Surrogate-model predictions

When Ag on Cd's site next to N on Te's site in zinc-blende CdTe is calculated with estimated HSE06, the energy released by the reaction Ag_Cd(-1) + N_Te(-1) → Ag_Cd–N_Te(-2) is -0.28 eV.

We ran ML-predicted HSE06 on the La_Ga substitutional defect and the O interstitial on neighbouring sites in wurtzite GaN and found that its fixed-charge binding energy (q = +2) is 0.52 eV.

We ran estimated HSE06 on the P_Si-Cu_i complex in α-quartz SiO2 and found that its association energy for P_Si(+1) + Cu_i(+1) → P_Si–Cu_i(+2) is -1.29 eV.

When a nearest-neighbor pair of Zr replacing a Sn atom and Sb substituting for Sn in rutile SnO2 [P42/mnm] is calculated with ML-estimated HSE06, the charge-neutral pair binding energy is 0.08 eV.

We ran ML-predicted HSE06 on Ta on the Zr sublattice next to the O interstitial in HfZrO4 [Pc] (an ordered alloy) and found that its binding energy (positive if they attract) (between neutral defects) is 2.06 eV.

When the H_i-Li_i pair in bixbyite In2O3 [Ia-3] is calculated with estimated HSE06, the binding energy (Fermi level at the conduction band's bottom) is -0.22 eV.

When P on the Si sublattice immediately neighbouring Nb at a site normally held by Hf in hafnon, HfSiO4 is calculated with estimated HSE06, the binding energy of the complex formed via Nb_Hf(-1) + P_Si(+1) → Nb_Hf–P_Si(0) is 0.6 eV.

When B on Si's site next to Mg on Si's site in 4H-SiC is calculated with ML-predicted HSE06, the energy released by the reaction B_Si(-1) + Mg_Si(-1) → B_Si–Mg_Si(-2) is -0.02 eV.

When a complex of Be substituting for Ga and a missing Ga atom in crystalline InGaZnO4, with Ga and Zn ordered in rows is calculated with ML-HSE06, the binding energy of the 0 complex is 0.92 eV.

We ran ML-estimated HSE06 on Fe occupying one Al site as a nearest neighbour of one C atom in an interstitial position in α-Al2O3 and found that its binding energy associated with Fe_Al(-1) + C_i(-2) → Fe_Al–C_i(-3) is 0.28 eV.

We ran estimated HSE06 on a complex of Sr on the La site and a Be_i interstitial in hexagonal La2O3 and found that its binding energy for E_F pinned at the conduction band's bottom is 0.14 eV.

When F on S's site next to Ge on Zn's site in cubic ZnS is calculated with ML-HSE06, the binding energy of the neutral pair is 1.28 eV.

When Zn at a Zr site beside a Ge_Zr substitution in monoclinic ZrO2 [P21/c] is calculated with ML-predicted HSE06, the complex binding energy with E_F at the host's own trapped hole's level is 0.34 eV.

We ran ML-estimated HSE06 on the nearest-neighbour configuration of Nb at a site normally held by Ge and an extra H atom between lattice sites in rutile GeO2 and found that its binding energy (positive if they attract) (Fermi level at the conduction band's bottom) is 0.09 eV.

We ran ML-predicted HSE06 on interstitial C next to interstitial K in Ge-I and found that its binding energy of the pair in charge state 0 is 0.85 eV.

We ran estimated HSE06 on a nearest-neighbor pair of a Sb atom occupying a Ga site and B replacing a Ga atom in β-Ga2O3 and found that its energy lowering upon pairing, B_Ga(0) + Sb_Ga(0) → B_Ga–Sb_Ga(0) is 0.49 eV.

When silver replacing a hafnium atom paired with substitutional yttrium on the hafnium sublattice in o-HfO2 [Pca21] is calculated with estimated HSE06, the binding energy (positive if they attract) (Ag_Hf(+1) + Y_Hf(-1) → Ag_Hf–Y_Hf(0)) is 0.71 eV.

We ran ML-estimated HSE06 on Si substituting for C next to substitutional Sn on the C sublattice in diamond (C) and found that its binding energy of the neutral pair is -3.18 eV.

When F on S's site next to Ge on W's site in bulk 2H-WS2 is calculated with ML-estimated HSE06, the binding energy (positive if they attract) (between neutral defects) is 1.58 eV.

When La on Al's site next to Sc on Al's site in wurtzite AlN is calculated with ML-HSE06, the stabilization energy of the pair in La_Al(0) + Sc_Al(0) + e⁻ → La_Al–Sc_Al(-1) is 0.06 eV.

We ran ML-predicted HSE06 on substitutional Se on the O site next to the Ga-on-Si substitution in Si2N2O [Cmc21] and found that its complex binding energy with E_F at the conduction band's bottom is -0.43 eV.

We ran ML-HSE06 on O on As's site next to interstitial O in zinc-blende GaAs and found that its E_B (neutral) is 0.8 eV.

We ran ML-HSE06 on a Pd atom occupying a Si site paired with Pt substituting for Si in diamond cubic Si [Fd-3m] and found that its binding energy (positive if they attract) (Pd_Si(+1) + Pt_Si(+1) → Pd_Si–Pt_Si(+2)) is 0.8 eV.

We ran surrogate HSE06 on a complex of one K atom in an interstitial position and Si at a site normally held by Mo at nearest-neighbour separation in 2H-MoS2 and found that its binding energy (Fermi level at the conduction band's bottom) is 1.13 eV.